{"compound": "HoTi35Re2Bi7As14", "space_group": "I-4", "method": "ML-r²SCAN", "ε″ (interband, 0.5 eV)": 65}